Rough figures, taken from calculations and perturbed at random

Compound; Symmetry; System; Functional; Remark; Result
Hf0.5Zr0.5O2 in hafnia's polar orthorhombic form, with Hf and Zr in alternate (001) planes; -; complex of nitrogen in place of one oxygen atom and titanium substituting for hafnium; approximate HSE06; -; binding energy (positive if they attract) (between neutral defects) 0.18 eV
zinc-blende GaAs; -; Te on As's site next to a vacancy of As; approximate HSE06; "the host may rearrange around Te_As–v_As(0); Te_As–v_As can rearrange into a lower defect; v_As can rearrange into a lower defect"; binding energy (positive if they attract) (between neutral defects) 1.15 eV
sapphire (Al2O3); -; Ge at a site normally held by Al paired with Ti occupying one Al site at nearest-neighbour distance; approximate HSE06; -; binding energy (positive if they attract) (Ge_Al(+1) + Ti_Al(+1) → Ge_Al–Ti_Al(+2)) -0.9 eV
wurtzite GaN; P63mc; C on the Ga site next to substitutional Fe on the Ga sublattice; approximate HSE06; -; neutral complex dissociation energy 1.27 eV
β-Si3N4; -; nearest-neighbor pair of B on the Si site and B at a Si site; approximate HSE06; the host may rearrange around B_Si–B_Si(0); binding energy in the neutral charge state 1.48 eV
α-quartz SiO2; -; Zr at a Si site next to Zr substituting for Si; approximate HSE06; -; binding energy associated with Zr_Si(-1) + Zr_Si(0) → Zr_Si–Zr_Si(-1) 0.63 eV
silicon; -; C at a site normally held by Si with the Cl_i defect as its nearest neighbour; approximate HSE06; the host may rearrange around C_Si–Cl_i(0); defect-pair binding energy for C_Si(0) + Cl_i(0) → C_Si–Cl_i(0) 0.18 eV
cubic BN; -; Mg_B-V_B pair; approximate HSE06; "Mg_B–v_B(0) can rearrange into a lower defect; Mg_B–v_B can rearrange into a lower defect"; E_B (neutral) 0.88 eV
CuAu-I ordered InGaAs2; -; nearest-neighbour configuration of C at a site normally held by As and Si on the Ga sublattice, an ordered alloy; approximate HSE06; C_As–Si_Ga(0) can rearrange into a lower defect; binding energy for all-neutral constituents 1.11 eV
germanium; -; complex of interstitial F and the F interstitial at nearest-neighbour separation; approximate HSE06; -; binding energy of the -2 complex 0.15 eV
β-Ga2O3; -; one Hf atom in place of a host Ga atom as a nearest neighbour of the V_O defect; approximate HSE06; -; charge-neutral pair binding energy -0.6 eV
C-type Y2O3; -; Hf_Y-V_O pair; approximate HSE06; -; stabilization energy of the pair in Hf_Y(0) + v_O(-1) → Hf_Y–v_O(-1) 0.1 eV
B4 ZnO; -; Mg_Zn-Sn_Zn pair; approximate HSE06; -; complex binding energy with E_F at mid-gap -0.22 eV
wurtzite AlN; -; substitutional Y on the Al sublattice next to Zr replacing an Al atom; approximate HSE06; -; complex binding energy, Y_Al(0) + Zr_Al(0) → Y_Al–Zr_Al(0) 0.17 eV
SiGe, ordered as zinc blende (the real alloy is random); -; substitutional P on the Ge site directly beside As at a site normally held by Si; approximate HSE06; As_Si–P_Ge can rearrange into a lower defect; binding energy with pair and constituents neutral 0.8 eV
polar orthorhombic HfO2; -; Si on Hf's site next to Ti on Hf's site; approximate HSE06; -; binding energy (positive if they attract) (Si_Hf(+1) + Ti_Hf(0) → Si_Hf–Ti_Hf(+1)) 0.24 eV